Rough figures, taken from calculations and perturbed at random

Task: estimate the approximate HSE06 result for C on O's site next to Y on Hf's site in monoclinic HfO2 in P21/c (remark: C_O–Y_Hf(+5) has rearranged away from the named sites; C_O–Y_Hf(+5) may not be converged; the host may rearrange around C_O(+6); C_O(+6) may not be converged).
Answer: binding energy E<sub>b</sub> (energy released on pairing) for C<sub>O</sub><sup>6+</sup> + Y<sub>Hf</sub><sup>-</sup> ⇌ (C<sub>O</sub>-Y<sub>Hf</sub>)<sup>5+</sup> 1.86 eV